- glassy Zr₀.₅₉Bi₀.₄₁O₀.₈₂₄N₀.₆₄₇: ML-r2SCAN with HSE06's shift (remark: a learned potential made the glass; this method failed a lab check) predicted Tauc gap 2.62 eV
- Mo₂Os₂N [No. 166]: ML-DFT-r2SCAN free-carrier plasma frequency 5.64 eV
- Ni₂GeTe [No. 59]: ML-DFT-r2SCAN free-carrier plasma frequency 4.88 eV
- Ga₂TeS₂ [No. 109], Mg atom occupying a Ga lattice site: ML-DFT-HSE06 (remark: further charges may be stable) acceptor ionization energy (0/-1) 0.53 eV
- Ca₀.₅Pb₀.₅HfO₃/Ca₀.₅Pb₀.₅SnO₃ interface, strained to KTaO₃ (001): an ML model of a dielectric-dependent hybrid with spin–orbit coupling (remark: this method failed a lab check) hole barrier from Ca₀.₅Pb₀.₅HfO₃ into Ca₀.₅Pb₀.₅SnO₃ 0.39 eV
- CoPd2Ga [P-6m2]: ML-DFT-r2SCAN predicted energy band gap 0.00 eV
- CsNbHg₆P₁₃ [No. 147]: ML-r2SCAN+rVV10 heat of formation -0.05 eV atom⁻¹
- Ni₄B₃ on c-BN(001): ML-r2SCAN with HSE06 band edges (remark: this method failed a lab check) ΦBn 3.11 eV
- Si8SnGe23 [P-62m]: ML-DFT-HSE06 electronic part of the relative permittivity (εel) 13.7
- SrMnO₂Br [No. 63]: ML-r2SCAN+U hole mass 5.1 m_0
- Sr₂CdUO₆ [No. 14]: ML-DFT-r2SCAN bulk modulus 115 GPa
- monolayer InSe on Ir(111): ML-r2SCAN+rVV10 with HSE06 band edges (remark: this method failed a lab check) ΦBn 0.55 eV
- Sr₂Ca₃Y₅Sb₅ [No. 129]: ML-DFT-PBEsol heat of formation -0.91 eV atom⁻¹
- PbHf0.25Ti0.75O3/LaAl0.5Sc0.5O3 on NaNbO3(001): an ML model of a dielectric-dependent hybrid with spin–orbit coupling (remark: this method failed a lab check) electron barrier from PbHf₀.₂₅Ti₀.₇₅O₃ into LaAl₀.₅Sc₀.₅O₃ 2.82 eV
- YNb3O6 [R-3c], neutral Y vacancy, Y-rich: ML-DFT-r2SCAN E_f 6.76 eV
- CdZn₄Te₄S [No. 44], Al atom occupying a Zn lattice site: ML-r2SCAN+rVV10 with HSE06 band edges (remark: further charges may be stable) (+1/0) level relative to the valence band maximum 2.00 eV